About these data: all values are estimated by a machine-learned model of the named method and are neither calculated nor measured. Some random noise has been added.

The surrogate r2SCAN data give the work of separation (relaxed, with the impurity staying on whichever surface gives the lower energy) for a film of Ag(111) on Ta3N5(110) (pseudobrookite structure) with 3.6 atoms/nm² of N at the interface (remark: not checked against measurements) as 0.6 J/m2.
As for the Ti interstitial and Na at an interstitial site on neighbouring sites in GaAs, the binding energy (neutral pair relative to its separate neutral parts, positive if bound) with surrogate HSE06 comes out at about 0.67 eV.
Estimated defect-pair binding energy for Ag at an interstitial site as a nearest neighbour of interstitial Ni in SiGe, ordered as zinc blende (the real alloy is random) (remark: all defects neutral) (surrogate HSE06): about 0.6 eV.
If surrogate HSE06 is used for an extra Na atom between lattice sites held at the TeV complex in Ge (remark: all defects neutral), the resulting interstitial-to-cluster binding energy is about 1.5 eV.
Note on a single Sc interstitial at an interface site in the amorphous SnO2/Si(001) stack (remark: an idealized interface; a learned potential made the glass): segregation energy (dopant energy at the best interface site minus that inside the semiconductor) with surrogate r2SCAN is -5.1 eV.
For substitutional Na on the Si site paired with the Be_Ge substitutional defect at nearest-neighbour distance in SiGe, ordered as zinc blende (the real alloy is random), the neutral-pair binding energy at the surrogate HSE06 level of theory is 1.8 eV.
Question: For a defect pair in β-Ga2O3 with the F-on-O substitution next to interstitial Nb, what is the pair dissociation energy (energy needed to split the neutral pair into isolated neutral defects) in surrogate HSE06? Answer: about -1.5 eV.
Q: What is the surrogate HSE06 defect-pair binding energy (all species neutral, positive for attraction) for a pair of adjacent defects in zinc-blende AlAs comprising a single Al vacancy and Be on the Al sublattice? A: 0.44 eV.
This section concerns Au occupying one Mo site directly beside one Pt atom in an interstitial position in bulk 2H-MoS2, whose binding energy (cost of moving the two defects far apart, all species neutral) in surrogate HSE06 is 1.7 eV.
For Lu5Si3 on Ge(001) with the N_Ge substitutional defect at the interface (remark: an idealized interface), we find the surrogate r2SCAN interfacial segregation energy (energy at the preferred interface site, taking the semiconductor interior as zero) to be -4.12 eV.
In the case of S on the O sublattice with one P atom in place of a host N atom as its nearest neighbour in Si2N2O (Cmc21), the binding energy (energy released when two neutral defects form a neutral pair) from surrogate HSE06 is 0.69 eV.
The surrogate r2SCAN number for the segregation energy (energy change on moving the dopant from inside the semiconductor to its most stable interface site) of amorphous Dy0.9Si0.1O1.55 on SiGe(001) with In substituting for Si at the interface (remark: an idealized interface; a learned potential made the glass) is -0.3 eV.
